Neural-network predictions for possibly hypothetical materials:

When Be2Si3O8 (C2) is calculated with ML-HSE, the high-frequency dielectric constant is 2.4.
We ran ML-r²SCAN on monoclinic Cs11La13N2O3S20 (Pm) and found that its optical dielectric constant calculated with r2SCAN is 4.6.
When tetragonal CuGa2O4 (copper(II) gallate) (I41/amd) is calculated with ML-r²SCAN and HSE06, the high-frequency dielectric constant is 4.1.
We ran ML-r²SCAN on Ti2NiPtSn2 (Pm) and found that its high-frequency dielectric constant is 22.
We ran ML-r²SCAN on triclinic Al6As4GeLi2Si (P-1) and found that its optical dielectric constant calculated with r2SCAN is 10.
We ran ML-HSE on tetragonal AsCa3P (P4/mbm) and found that its high-frequency dielectric constant is 7.7.
We ran ML-r²SCAN and r²SCAN+rVV10 on Zn2Sn2AsP3 (C2) and found that its high-frequency dielectric constant is 11.
We ran ML-r²SCAN on Sr2CaCl6O18 (P21) and found that its high-frequency dielectric constant is 2.6.